compound; symmetry; theory; remark; highest Γ-point phonon frequency [cm-1]
Sr2SnO4; #139; ML-r2SCAN0; without LO-TO splitting; 720
PrInO3; Pnma; ML-r²SCAN; without LO-TO splitting; 626
MgBe3Ga4P4Se3S; #1; ML-r²SCAN; without LO-TO splitting; 543
Zr2Cr4Si5; #72; ML-r²SCAN; without LO-TO splitting; 464
Ba3CdNb2S9; #164; ML-r²SCAN; without LO-TO splitting; 422
Na4Al3Si3O12F; #218; ML-r²SCAN; without LO-TO splitting; 1085
MgBeS2; #19; ML-r2SCAN+rVV10; without LO-TO splitting; 579
Sr2PrCo2BiB2O12; #156; ML-r²SCAN; without LO-TO splitting; 1121
MnIr2O4; Fd-3m; ML-r2SCAN+U; without LO-TO splitting; 635
TaAl; #123; ML-r²SCAN; without LO-TO splitting; 297
Ag2ZrF7; #15; ML-r²SCAN; without LO-TO splitting; 524
CoHgAsF; #129; ML-r²SCAN; without LO-TO splitting; 324
Cs2KAlF6; #225; ML-r2SCAN0; without LO-TO splitting; 604
AlH4I2NCl2; R3; ML-r2SCAN+rVV10; without LO-TO splitting; 3444
MgTi2O5; #9; ML-r2SCAN0; without LO-TO splitting; 842
Tl5GaBr6; C2/m; ML-r2SCAN+rVV10; without LO-TO splitting; 135
La4AgSnO; #2; ML-r²SCAN; without LO-TO splitting; 292
Ni2N2O7; #14; ML-r2SCAN+U; without LO-TO splitting; 1471
KAgSeO4; #159; ML-r2SCANh; without LO-TO splitting; 895
ZrSnSiO6; P2/c; ML-r²SCAN; without LO-TO splitting; 878
Na6Li2Sc4Co3Te3O18; #2; ML-r2SCAN+U; without LO-TO splitting; 700
HfWF6; #225; ML-PBEsol+U; without LO-TO splitting; 653
Ba6Pb5TiO18; #12; ML-r²SCAN; without LO-TO splitting; 678
K2SnSe2; #72; ML-r2SCAN+rVV10; without LO-TO splitting; 203
FeCoP2O8; #2; ML-r2SCANh; without LO-TO splitting; 1170
ThTi4Si12Bi12Os9Ru3; C2/c; ML-r²SCAN; without LO-TO splitting; 454
SrAl2SiO6; #15; ML-r²SCAN; without LO-TO splitting; 1082
Ru3CP; Cmcm; ML-r²SCAN; without LO-TO splitting; 689
LaPaAl4Ge2Se12; R-3m; ML-r2SCAN+rVV10; without LO-TO splitting; 391
CuMg12BS14; P1; ML-r2SCAN+rVV10; without LO-TO splitting; 539
SrAl2S2Se2; #65; ML-r2SCAN+rVV10; without LO-TO splitting; 502
CsBaCaH3S; #107; ML-r2SCAN+rVV10; without LO-TO splitting; 985